| crystal | symmetry | functional | bulk modulus [GPa] |
|---|---|---|---|
| Ca₂FePt₃Sn₄ intermetallic | P4̄m2, No. 115 | ML-r²SCAN | 94 |
| Au₁₅MoGe₈Si₇As | P1, No. 1 | ML-r²SCAN | 92 |
| Mn₂Co₃Zn intermetallic | Cmmm, No. 65 | ML-r2SCAN+rVV10 | 172 |
| Ni₄₅Cu₃InV₃Al₁₂Y₄ | Pmm2, No. 25 | ML-r²SCAN | 178 |
| vanadium bismuth arsenide (V₆BiAs) | Pm3̄, No. 200 | ML-r²SCAN | 184 |
| copper iron aluminum oxide (CuFeAl₂O₅) | C2/m, No. 12 | ML-r2SCAN+U | 183 |
| Cu₂Sc₆SrTe₃S₈ | Amm2, No. 38 | ML-r2SCAN+rVV10 | 60 |
| Sc₈AuFe₂ intermetallic | C2/m, No. 12 | ML-r²SCAN | 71 |